Machine-learning estimates (not calculations)

Calculations on the K2Hf4Ta2Al9(001) surface [C2/m] with ML-r2SCAN+rVV10 yield a work function φ of 2.26 eV.